Machine-learning estimates for real and hypothetical materials (not first-principles results)

[ML-r2SCAN+rVV10 shifted to the HSE06 gap] KSrH2Cl (P2_1/m, #11): efficiency of an ideal solar cell 0.5 μm thick by direct absorption = 0 %
[ML-r2SCAN+U shifted to the HSE06 gap] MgNiHf(PO4)2(OH)2 (P-1): efficiency of an ideal solar cell 0.5 μm thick by direct absorption = 0 %
[ML-r2SCAN shifted to the HSE06 gap] BaY2Si3O10 (P21/m): efficiency of an ideal solar cell 0.5 μm thick by direct absorption = 0 %
[ML-r2SCAN shifted to the HSE06 gap] NaPaCr2S4O4 (I-4m2, #119): efficiency of an ideal solar cell 0.5 μm thick by direct absorption = 20 %
[ML-r2SCAN+U+rVV10 shifted to the HSE06 gap] CsTlCoBr4 (P21/m): efficiency of an ideal solar cell 0.5 μm thick by direct absorption = 0 %
[ML-r2SCAN shifted to the HSE06 gap] Na3Ti5Sb3Pb4O23 (P312, #149): efficiency of an ideal solar cell 0.5 μm thick by direct absorption = 0 %
[ML-r2SCAN+rVV10 shifted to the HSE06 gap] C10H4Cl2N4Te4 (P21/c): efficiency of an ideal solar cell 0.5 μm thick by direct absorption = 25 %
[ML-r2SCAN shifted to the HSE06 gap] Rb6SrLi3Sb3F20 (I222, #23): efficiency of an ideal solar cell 0.5 μm thick by direct absorption = 0 %
[ML-r2SCAN shifted to the HSE06 gap] HfMg4TiO8 (C2/m, #12): efficiency of an ideal solar cell 0.5 μm thick by direct absorption = 0 %
[ML-r2SCAN+rVV10 shifted to the HSE06 gap] AgSnAsS3 (P21/m): efficiency of an ideal solar cell 0.5 μm thick by direct absorption = 24 %
[ML-r2SCAN+rVV10 shifted to the HSE06 gap] Ba5Sb2O2 (P4/mmm, #123): efficiency of an ideal solar cell 0.5 μm thick by direct absorption = 27 %
[ML-r2SCAN+U shifted to the HSE06 gap] V2TiO4 (Fd-3m, #227): efficiency of an ideal solar cell 0.5 μm thick by direct absorption = 12 %